Estimated by a model fitted to DFT

## monoclinic HfO2, sodium substitutional on hafnium complexed with the manganese interstitial
ML-predicted HSE results
binding energy of the complex (energy released on pairing) for neutral pair from neutral constituents: 7.29 eV

## 4H-SiC, interstitial carbon complexed with the potassium interstitial
ML-HSE results
binding energy of the complex (energy released on pairing) for neutral pair from neutral constituents: 2 eV

## α-quartz SiO2 [No. 154], beryllium substitutional on silicon complexed with a calcium substitutional on silicon
ML-HSE results
binding energy of the complex (energy released on pairing) for (Be_Si-Ca_Si)³⁻ formed from Be_Si²⁻ + Ca_Si⁻: -0.42 eV

## diamond cubic Si [No. 227], silver at a substitutional site complexed with yttrium at a substitutional site
estimated HSE results
remark: shallow levels aren't counted
E(0/+) - E_VBM: 0.35 eV

## α-Al2O3, germanium substitutional on aluminum complexed with the carbon interstitial
ML-HSE results
binding energy of the complex (energy released on pairing) for neutral pair from neutral constituents: 2 eV